Machine-learning estimates, not calculations

Q: What does ML-predicted DFT-r2SCAN give for migration of the Y_C–Vac_C pair in 4H-SiC (1+ charge state)?
A: The migration barrier is 5.54 eV.